Estimated by a model fitted to DFT

surrogate HSE06 predicts that Si substituting for Sn next to Si substituting for Sn in rutile SnO2 has a binding energy (positive if they attract) (between neutral defects) of 0.27 eV.

ML-estimated HSE06 gives one Li atom in an interstitial position immediately neighbouring F substituting for O in α-quartz SiO2 a stabilization energy of the pair in F_O(-1) + Li_i(-1) → F_O–Li_i(-2) of -0.03 eV.

ML-predicted HSE06 predicts that the Hf_O-In_Hf complex in monoclinic HfO2 (space group P21/c) (remark: shallow levels aren't counted) has a ε(+1/0) referenced to the valence band edge of 3.92 eV.

ML-predicted HSE06 predicts that Mg substituting for Si paired with a single Ti atom replacing Si at nearest-neighbour distance in zinc-blende SiC (remark: shallow levels aren't counted) has a transition level above valence band (+1/0) of 0.04 eV.

estimated HSE06 gives Ge on the W site next to O on the S site in bulk 2H-WS2 a binding energy (positive if they attract) (Fermi level at the valence band's top) of 0.1 eV.

surrogate HSE06 gives the 1NN complex of a single P atom replacing O with the K_i defect in rock-salt MgO (remark: shallow levels aren't counted) a +1/0 charge-state transition energy above the VBM of 2.43 eV.

ML-estimated r2SCAN gives Ta migration by the vacancy mechanism in TiO2 (space group P42/mnm) (rutile, on Ti's site, paired with a vacancy of Ti, charge -3) a migration barrier of 2.55 eV.

ML-HSE06 predicts that the Ti_Ga-H_i complex in β-Ga2O3 (remark: shallow levels aren't counted) has a location of ε(+2/+1) above the valence band edge of 3.12 eV.

ML-r2SCAN gives interstitial Si in charge state +2 in tetragonal SrTiO3 a long-range migration barrier of 1.12 eV.

ML-HSE06 predicts that Ag replacing a Ge atom next to an Al_Ge substitution in diamond-cubic Ge (space group Fd-3m) (remark: shallow levels aren't counted) has a thermodynamic -1/-2 level above the valence band of 0.46 eV.

ML-predicted HSE06 gives mobile interstitial I in charge state -1 in cuprite Cu2O a migration enthalpy of 0.36 eV.

ML-estimated HSE06 gives the complex formed by an interstitial vanadium atom and substitutional bismuth in c-Si (remark: shallow levels aren't counted) an E(2+/1+) - E_VBM of 0.57 eV.

estimated HSE06 gives N on O's site next to interstitial C in cubic Y2O3 (space group Ia-3) a reaction energy gain for N_O(-1) + C_i(0) → N_O–C_i(-1) of 1.03 eV.

ML-HSE06 predicts that Ti migration by the interstitial mechanism in ZrO2 (space group P42/nmc) (tetragonal, charge +4) has a diffusion barrier of 2.59 eV.

ML-predicted HSE06 predicts that the nearest-neighbour configuration of a vacancy left by a missing In atom and the La-on-In substitution in bixbyite In2O3 (space group Ia-3) has a binding energy (positive if they attract) (La_In(0) + v_In(-3) → La_In–v_In(-3)) of 0.45 eV.

ML-estimated HSE06 predicts that the Cr interstitial with one Cu atom in an interstitial position as its nearest neighbour in diamond (C) has a neutral complex dissociation energy of 2.96 eV.